Estimates for ideal, clean interfaces

surrogate r2SCAN+rVV10 predicts that Pna21 BiInO3(010) on Imma Zn2SnO4(100) [spinel (110)] has an interface separation energy of 1.92 J/m2.
surrogate r2SCAN+rVV10 gives Pt₂Si₃(0001) covered by Ru(101̄0) an interface separation energy of 4.15 J/m2.
surrogate r2SCAN+rVV10 gives CdSnAs₂(100) covered by LiGa(100) (remark: this method failed a lab check: work of separation) an interface separation energy of 1.38 J/m2.
surrogate r2SCAN+rVV10 predicts that Pd₃Sn(100) covered by PtCoO₂(112̄0) has an interface separation energy of 2.42 J/m2.
surrogate r2SCAN+rVV10 gives hexagonal MoTe₂(0001) covered by Co₂Al₉(011) (remark: this method failed a lab check: work of separation) an interface separation energy of 0.78 J/m2.
surrogate r2SCAN+rVV10 gives Immm LiC(101) on P-4m2 AlInP2(100) [zincblende (110)] an interface separation energy of 0.67 J/m2.
surrogate r2SCAN+rVV10 gives WC(101̄1) covered by Ir₄Si₅(001) an interface separation energy of 4.23 J/m2.
surrogate r2SCAN+rVV10 predicts that KO(111) covered by Pt₃Si(110) (remark: this method failed a lab check: work of separation) has an interface separation energy of 0.73 J/m2.
surrogate r2SCAN+rVV10 gives RbCl(100) covered by V₃B₄(001) (remark: this method failed a lab check: work of separation) an interface separation energy of 0.47 J/m2.
surrogate r2SCAN+rVV10 predicts that SrSn(111) covered by TaS₂(0001) has an interface separation energy of 1.31 J/m2.
surrogate r2SCAN+rVV10 gives Pm-3m TmMg(110) on Pm-3n Nb3Ge(100) an interface separation energy of 2.98 J/m2.
surrogate r2SCAN+rVV10 gives BaZrN₂(001) covered by CuAu(101) (remark: this method failed a lab check: work of separation) an interface separation energy of 1.07 J/m2.
surrogate r2SCAN+rVV10 predicts that Fm-3m RbF(100) on P41212 SiO2(001) has an interface separation energy of 1.07 J/m2.
surrogate r2SCAN+rVV10 predicts that SrTiO₃(100) covered by TiB(001) (remark: this method failed a lab check: work of separation) has an interface separation energy of 2.84 J/m2.
surrogate r2SCAN+rVV10 predicts that F-43m ScPdSb(110) on F-43m CdSe(110) has an interface separation energy of 1.58 J/m2.
surrogate r2SCAN+rVV10 gives α-W(111) covered by LiZn(111) an interface separation energy of 3.67 J/m2.
surrogate r2SCAN+rVV10 gives RuAl₂(001) covered by CoSn(0001) (remark: this method failed a lab check: work of separation) an interface separation energy of 4.13 J/m2.
surrogate r2SCAN+rVV10 gives V₃Si(100) covered by TaB(001) an interface separation energy of 4.39 J/m2.
surrogate r2SCAN+rVV10 predicts that Ce(111) on LaPO4(010) (monazite structure) (remark: this method failed a lab check: a work of adhesion's change between two substrates) has a work of interfacial separation per unit area of 0.99 J/m2.
surrogate r2SCAN+rVV10 gives Pt₂Ge₃(100) covered by LaMg(110) an interface separation energy of 3.03 J/m2.
surrogate r2SCAN+rVV10 gives MgI₂(0001) covered by Ru(101̄0) (remark: this method failed a lab check: work of separation) an interface separation energy of 0.54 J/m2.
surrogate r2SCAN+rVV10 gives Pn-3m SiC2N4(100) on Fm-3m RbCl(110) an interface separation energy of 0.62 J/m2.
surrogate r2SCAN+rVV10 gives Dy(101̄1) covered by TaB₂(101̄1) an interface separation energy of 3.22 J/m2.
surrogate r2SCAN+rVV10 predicts that HoRh(111) covered by Ta₄AlC₃(0001) has an interface separation energy of 4.08 J/m2.
surrogate r2SCAN+rVV10 predicts that In(110) covered by Ni₂In₃(011̄1) has an interface separation energy of 1.67 J/m2.
surrogate r2SCAN+rVV10 gives Ga₂Te₅(121) covered by TiN(100) (remark: this method failed a lab check: work of separation) an interface separation energy of 0.9 J/m2.
surrogate r2SCAN+rVV10 gives SiO₂(100) [P4₃2₁2] covered by LaCu₂(0001) (remark: this method failed a lab check: work of separation) an interface separation energy of 3.4 J/m2.
surrogate r2SCAN+rVV10 predicts that Ac(100) covered by Cu(110) has an interface separation energy of 2.7 J/m2.
surrogate r2SCAN+rVV10 predicts that Bi₂Al₄O₉(100) covered by BAs(110) has an interface separation energy of 0.48 J/m2.
surrogate r2SCAN+rVV10 gives Fm-3m Cu(111) on Fddd BaAu2P4(001) (remark: this method failed a lab check: work of separation) an interface separation energy of 2.14 J/m2.
surrogate r2SCAN+rVV10 predicts that Zr₂InN(0001) covered by Ga(100) has an interface separation energy of 3.55 J/m2.
surrogate r2SCAN+rVV10 gives the interface between In(101) and InTaO₄(010) (remark: this method failed a lab check: a work of adhesion's change between two substrates) a work of interfacial separation per unit area of 0.92 J/m2.